Crystal & Symmetry & Theory & Result \\
\hline
Cl$_{4}$H$_{2}$LaY & P$\bar{6}$m2 & ML-r2SCAN & electronic permittivity by r2SCAN 3.59 \\
Bi$_{2}$CaRh & Cmcm & ML-r2SCAN & estimated band gap 0.00 eV \\